Estimates, from a fitted model

# ML-estimated electron work function [eV]; ML-estimated average atomic volume [Å³]; ML-estimated linear expansion coefficient [10⁻⁶ K⁻¹]
La0.69Ca0.31B6 | 2.65 10.11 5.6
Fe2TeC [P6_3/mmc] | 4.53 14.04 11
Zr3ScAgGe4 | 4.07 18.54 11
La7Fe3 | 2.73 29.0 13
SnAs2Se4 | 5.34 24.5 19
ZrS1.09Se0.91 | 5.31 23.8 13
cobalt tetraboride | 5.17 7.27 7.7
MnTe3 | 4.47 29.0 21
Cs2SeI6 | 5.05 42.6 45
Cs3Sb0.5P0.5 | 1.70 45.8 39
Ir2.97Rh0.03C | 5.47 12.40 5.9
SnTe2 | 5.13 31.5 15
MnBaTe3 | 4.17 32.0 18
Rb2SCl6 | 5.25 27.2 40
CsBiC4S4N4 | 4.84 21.2 22
chromium hexaboride | 4.95 7.38 7.4